# Output of a DFT surrogate for possibly hypothetical materials

* orthorhombic Na₅ReN₄ (space group Pmmn, #59), for T = 300 K: ML-DFT-r2SCAN median mean free path of heat carriers 24.8 nm
* triclinic LaCr₂V₂S₈ (space group P1̄, #2), for T = 300 K: ML-DFT-r2SCAN median mean free path of heat carriers 20.2 nm
* ScSb3Se6 (space group R-3m), at 300 K: ML-r2SCAN+rVV10 median mean free path of heat carriers 27.4 nm
* hexagonal ordered CaMg₁.₅Cd₇.₅O₁₀ (space group P6̄2c, #190), for T = 300 K: ML-DFT-r2SCAN median mean free path of heat carriers 43 nm
* Dy6PdBr10 (space group P-1), at 300 K: ML-r2SCAN+rVV10 median mean free path of heat carriers 21.8 nm
* orthorhombic Ba₂Sc₄MnCoS₁₀ (space group Cmc2₁, #36), for T = 300 K: ML-DFT-r2SCAN median mean free path of heat carriers 27.1 nm
* orthorhombic RbKPtP₂ (space group Cmcm, #63), for T = 300 K: ML-DFT-r2SCAN median mean free path of heat carriers 10.7 nm
* tetragonal Ba₃La₂TeO₁₄ (space group I4/mmm, #139), for T = 300 K: ML-DFT-r2SCAN median mean free path of heat carriers 9.5 nm
* orthorhombic BaH₂P₂O₆·2H₂O (space group C222₁, #20), for T = 300 K: ML-DFT-r2SCAN median mean free path of heat carriers 9.6 nm
* trigonal YInTe₃ (space group P3m1, #156), for T = 300 K: ML-r2SCAN+rVV10 median mean free path of heat carriers 43 nm
* SrTaO2N (space group Ima2), at 300 K: ML-r2SCAN+U median mean free path of heat carriers 6.5 nm
* rhombohedral Sr₃WO₆ (space group R3̄, #148), for T = 300 K: ML-DFT-r2SCAN median mean free path of heat carriers 67 nm
* trigonal AgCdInF₆ (space group P3̄1c, #163), for T = 300 K: ML-r2SCAN+U median mean free path of heat carriers 5.1 nm
* rhombohedral Ag₃Y₂Br₉ (space group R3̄c, #167), for T = 300 K: ML-r2SCAN+rVV10 median mean free path of heat carriers 5.5 nm
* triclinic Ca₃Hf₈Mn₄SnSe₂₄ (space group P1̄, #2), for T = 300 K: ML-r2SCAN+rVV10 median mean free path of heat carriers 20.1 nm
* rhombohedral Fe(SO₄)Cl (space group R3, #146), for T = 300 K: ML-r2SCAN+U median mean free path of heat carriers 18.5 nm
* Mg2CdSe3 (space group Cc), at 300 K: ML-DFT-r2SCAN median mean free path of heat carriers 127 nm
* orthorhombic Cu₂ZrO₃ (space group Pnna, #52), for T = 300 K: ML-DFT-r2SCAN median mean free path of heat carriers 7.2 nm
* CaBr2 (space group Pnnm), at 300 K: ML-r2SCAN+rVV10 median mean free path of heat carriers 6.5 nm
* orthorhombic SnCr₂V₂S₈ (space group Imm2, #44), for T = 300 K: ML-DFT-r2SCAN median mean free path of heat carriers 58 nm
* pyrochlore Sm₂Ge₂O₇, for T = 300 K: ML-DFT-r2SCAN median mean free path of heat carriers 63 nm
* LaHfSbO6 (space group P-31c), at 300 K: ML-DFT-r2SCAN median mean free path of heat carriers 30.3 nm
* Ba2NaTlTe4 (space group P2/m), at 300 K: ML-r2SCAN+rVV10 median mean free path of heat carriers 7.8 nm
* triclinic Zn₂Cu₃Ni₄W₃O₁₈ (space group P1, #1), for T = 300 K: ML-DFT-r2SCAN median mean free path of heat carriers 54 nm
* rhombohedral Li₈Y₂NbSbO₁₂ (space group R3̄m, #166), for T = 300 K: ML-DFT-r2SCAN median mean free path of heat carriers 18.8 nm
* monoclinic Lu₂MoO₆ (space group C2/c, #15), for T = 300 K: ML-DFT-r2SCAN median mean free path of heat carriers 20.1 nm
* monoclinic Li₂MoSe₃(TeSe₃) (space group P2₁/c, #14), for T = 300 K: ML-DFT-r2SCAN median mean free path of heat carriers 16.8 nm
* monoclinic Ca₂PdRhO₆ (space group C2/m, #12), for T = 300 K: ML-DFT-r2SCAN median mean free path of heat carriers 43 nm
* Sr3Al2N4 (space group C2/m), at 300 K: ML-DFT-r2SCAN median mean free path of heat carriers 34.5 nm
* orthorhombic ordered Mg₀.₇₅Zn₀.₂₅O (space group Pmn2₁, #31), for T = 300 K: ML-DFT-r2SCAN median mean free path of heat carriers 109 nm
* tetragonal AgBiU₂O₈ (space group I4̄, #82), for T = 300 K: ML-DFT-r2SCAN median mean free path of heat carriers 3.13 nm
* orthorhombic Ba₄Mn₂O₇ (space group Cmce, #64), for T = 300 K: ML-r2SCAN+U median mean free path of heat carriers 60 nm